Formula  Symmetry  System  Theory  Result
TiCo2Al3  P4/mmm  Ti migration by the vacancy mechanism, path: the easiest  ML-r2SCAN on a learned potential's paths  diffusion energy barrier 1.59 eV
AgMg2O6Ta  P21  -  ML-r2SCAN+U  average electron effective mass 3.0 m₀